Q: What does ML-r2SCAN give for MoCoPdAl [F-43m]?
A: The formation energy from the elements is -0.2 eV/atom.